Output of a DFT surrogate for materials that may not exist.

Crystal & Symmetry & Method & CBM effective mass [m0] \\
\hline
monoclinic ZrCu₂Se₃ & P2₁/m, no. 11 & ML-HSE06 with spin-orbit coupling where it matters, over all directions & 0.70 \\
C13H9ClSe6 & P-1 & ML-r2SCAN+rVV10 & 2.9 \\
triclinic ZnULi₃Sr₃Se₈ & P1, no. 1 & ML-r2SCAN+rVV10 & 7.6 \\
cubic In₄GeTe₄ & Pa3̄, no. 205 & ML-r²SCAN & 0.125 \\
PbAs2S4 & Cc & ML-r2SCAN+rVV10 & 0.87 \\
monoclinic Co₃O₅Ga & P2₁/c, no. 14 & ML-r2SCAN+U & 2.77 \\
Mn3FeTa8O24 & P2 & ML-r2SCAN+U & 6.4 \\
orthorhombic Co₃Sb₂O₄Br₄ & Cmce, no. 64 & ML-r2SCAN+U+rVV10 & 6.4 \\